Surrogate-model predictions

orthorhombic Rb2ZnCl4(001) covered by fcc Rh(111)
functional: ML-estimated r2SCAN+rVV10
remark: this method failed a lab check: work of separation
work of separation: 0.49 J m⁻²

P-3m1 Ti2O(0001) on I-43m Pd16S7(110)
functional: ML-estimated r2SCAN+rVV10
work of separation: 4.76 J m⁻²

monoclinic TaON(100) covered by cubic SrCl2(110)
functional: ML-estimated r2SCAN+rVV10
work of separation: 0.92 J m⁻²

Pbcn Mo2C(111) on R-3m BaNiF6(10-10)
functional: ML-estimated r2SCAN+rVV10
remark: this method failed a lab check: work of separation
work of separation: 2.78 J m⁻²

stannite Ag2ZnSnS4(001) covered by orthorhombic InS(100)
functional: ML-estimated r2SCAN+rVV10
work of separation: 0.33 J m⁻²

Pmmn Cu3Ge(100) on Pm-3m PrB6(111)
functional: ML-estimated r2SCAN+rVV10
work of separation: 1.71 J m⁻²

pyrite-type RuTe2(111) covered by paraelectric BaAl2O4(0001)
functional: ML-estimated r2SCAN+rVV10
work of separation: 0.71 J m⁻²

C2/m AlNbO4(001) on P63/mmc WS2(0001)
functional: ML-estimated r2SCAN+rVV10
work of separation: 0.34 J m⁻²